Estimated by a model fitted to DFT

With surrogate r2SCAN+rVV10, we obtain for Fe(110) on TiB(101) (FeB structure) (remark: this method has passed no lab check, and failed one on pairs that react) a separation work of 4.44 J/m2. With surrogate r2SCAN+rVV10, we obtain for a film of Fe3Al2Si4(010) (Cmcm) on Hf2Te(100) (C2/m) an ideal work of separation (W_sep) of 2.48 J/m2. Calculations on a film of ZnAl2Te4(100) (I-4) on CdSe(100) (F-43m) with surrogate r2SCAN+rVV10 yield an ideal work of separation (W_sep) of 1.51 J/m2. Calculations on I4/mcm CuAl2(110) on C2/m BiSe2(100) with surrogate r2SCAN+rVV10 (remark: this method failed a lab check: work of separation) yield an ideal work of separation (W_sep) of 1.45 J/m2. With surrogate r2SCAN+rVV10, we obtain for a film of ZnSiN2(100) (Pna21) on RbN3(100) (I4/mcm) an ideal work of separation (W_sep) of 0.84 J/m2. Calculations on a film of NbO(100) (Pm-3m) on ErAs(100) (Fm-3m) with surrogate r2SCAN+rVV10 yield an ideal work of separation (W_sep) of 2.74 J/m2. With surrogate r2SCAN+rVV10, we obtain for a film of V2AlC(0001) (P63/mmc) on K2PdCl6(111) (Fm-3m) (remark: this method failed a lab check: work of separation) an ideal work of separation (W_sep) of 2.45 J/m2. With surrogate r2SCAN+rVV10, we obtain for a film of TiAl3(001) (I4/mmm) on MgS(100) (Fm-3m) (remark: this method failed a lab check: work of separation) an ideal work of separation (W_sep) of 1.49 J/m2. With surrogate r2SCAN+rVV10, we obtain for a film of YH2(111) (Fm-3m) on Mo3Ga(111) (Pm-3n) an ideal work of separation (W_sep) of 2.61 J/m2. With surrogate r2SCAN+rVV10, we obtain for Im-3m Ta(110) on Pnma CaTiO3(001) (remark: this method failed a lab check: work of separation) an ideal work of separation (W_sep) of 2.42 J/m2. Calculations on P6/mmm ScB2(0001) on C2/m Pt3Si(10-1) with surrogate r2SCAN+rVV10 yield an ideal work of separation (W_sep) of 4.52 J/m2. With surrogate r2SCAN+rVV10, we obtain for a Ba(110)/N-terminated ε-Fe2N-structured Ta2N(−12−11) stack (remark: this method has passed no lab check, and failed one on pairs that react) a separation work of 1.75 J/m2. With surrogate r2SCAN+rVV10, we obtain for a film of SrNbO3(100) (Pnma) on LaMg(110) (Pm-3m) an ideal work of separation (W_sep) of 2.34 J/m2. With surrogate r2SCAN+rVV10, we obtain for Pbam Y4C5(100) on R3m GeTe(11-20) (remark: this method failed a lab check: work of separation) an ideal work of separation (W_sep) of 1.28 J/m2. With surrogate r2SCAN+rVV10, we obtain for I4/mmm HfH2(101) on P212121 GeF2(100) (remark: this method failed a lab check: work of separation) an ideal work of separation (W_sep) of 0.62 J/m2. With surrogate r2SCAN+rVV10, we obtain for Fm-3m Ir(111) on Fd-3m C(110) (remark: this method failed a lab check: work of separation) an ideal work of separation (W_sep) of 4.84 J/m2. Calculations on a film of Ru2Si(010) (Pnma) on Pd(111) (Fm-3m) with surrogate r2SCAN+rVV10 yield an ideal work of separation (W_sep) of 4.39 J/m2. Calculations on P63/mmc Ti3SiC2(10-12) on Cmc21 WP2(010) with surrogate r2SCAN+rVV10 yield an ideal work of separation (W_sep) of 2.09 J/m2. Calculations on a film of MgCl2(0001) (P-3m1) on BeO(0001)A (P63mc) with surrogate r2SCAN+rVV10 yield an ideal work of separation (W_sep) of 0.28 J/m2. With surrogate r2SCAN+rVV10, we obtain for a film of LaFeO3(100) (Pnma) on ZnSe(110) (F-43m) an ideal work of separation (W_sep) of 1.21 J/m2. Calculations on P-62m Pd2Si(0001) on R-3m AgScO2(0001) with surrogate r2SCAN+rVV10 (remark: this method failed a lab check: work of separation) yield an ideal work of separation (W_sep) of 2.01 J/m2. Calculations on a film of Au(110) (Fm-3m) on AgGaS2(101) (I-42d) with surrogate r2SCAN+rVV10 (remark: this method failed a lab check: work of separation) yield an ideal work of separation (W_sep) of 1.19 J/m2. With surrogate r2SCAN+rVV10, we obtain for Fm-3m Al(110) on F-43m GaSb(110) (remark: this method failed a lab check: work of separation) an ideal work of separation (W_sep) of 0.94 J/m2. With surrogate r2SCAN+rVV10, we obtain for a film of WSi2(101) (I4/mmm) on HgIn(10-14) (R-3m) an ideal work of separation (W_sep) of 1.68 J/m2.